# Predictions of a model fitted to DFT

* YMg2O2 (Fddd): ML-r2SCAN energy of the lowest-lying plasmon 3 eV
* MnLi6RbO6 (#166): ML-r2SCAN interband contribution to ε2 at 2 eV 0.54
* Cr3Mn11Ti3O32 (#1): ML-r²SCAN+U and HSE06 index of refraction (n) 2.4
* MgCaOS (#36), T = 300 K: ML-r2SCAN four-phonon scattering as a percentage of all scattering of heat-carrying phonons 8